Approximate values from a learned model (not first-principles results)

- Cu4AgAu3 (space group I4/mmm): ML-r²SCAN fraction of daylight transmitted by a 10-nm-thick film 44.1 %
- AuBi4 (space group I41/a): ML-r²SCAN+rVV10 interband imaginary permittivity ε″ at 5 eV 4.24
- Fr2SrCdAt6 (space group I4/m): ML-r²SCAN+rVV10 E(VB) − E(VB−1) 0.005 eV
- ZrVPd (space group P4/nmm): ML-r²SCAN stiffness matrix element C66 65.2 GPa